# A fitted model's guesses for known or invented materials

compound & symmetry & case & functional & result \\
\hline
Ba31ScO31N & P4mm & - & ML-r²SCAN & high-frequency dielectric constant 4.00 \\
amorphous silicon gallium oxynitride (Ga/(Si+Ga) = 0.17, N/(N+O) = 0.14) & - & - & an ML model of a learned potential & mass per unit volume 2.59 g/cm3 \\
ZrTa2O7 & R-3m & - & ML-r²SCAN & estimated energy band gap 3.68 eV \\
Cs$_2$ThS$_3$ & C2/m, monoclinic & - & ML-r2SCAN+rVV10 & estimated energy band gap 3.06 eV \\
ErPt2 on BP(110) & - & - & ML-r²SCAN & interface energy 1.34 J m⁻² \\
CsPb$_2$ScBr$_8$ & P2$_1$, monoclinic & at T = 300 K & ML-r2SCAN+rVV10 & lattice thermal conductivity κ$_l$ in the absence of isotopic disorder 0.278 W m-1 K-1 \\
CsRbTeBi$_2$ & Fmmm, orthorhombic & - & ML-HSE06 & estimated energy band gap 0.62 eV \\
Mg4Ta2O9 & P-3c1 & - & ML-r2SCAN+U and HSE06 & high-frequency dielectric constant 3.51 \\